ML estimates for possibly hypothetical materials

ML-r²SCAN+rVV10 shifted to the HSE06 gap gives orthorhombic CaAgSF (space group Ibam, no. 72) an onset of direct absorption at 1 per μm of 2.74 eV.